Surrogate-model predictions for known or invented materials.

Compound; Symmetry; Case; Functional; Remark; Result
Ba3La6Al6Sb8O35; C2, #5; K at the Ba position; ML-HSE06 hybrid DFT; further charges may be stable; (0/+) donor level above the valence band 0.13 eV
lutetium magnesium zirconium nitride Lu8MgZr11N11; C2/m, #12; neutral N vacancy, N-rich; ML-r2SCAN meta-GGA; -; formation enthalpy 4.20 eV
ZnxCd1−xSe (x = 0.1875)–CdS1−xTex (x = 0.125) heterointerface on a (110) InP substrate; -; -; ML-HSE06 + spin-orbit coupling; this method failed a lab check; hole barrier from Zn0.1875Cd0.8125Se into CdS0.875Te0.125 0.19 eV
LiAl2Ti2NbO10; Amm2, #38; -; ML-r2SCAN meta-GGA; -; high-frequency dielectric constant ε∞ 4.17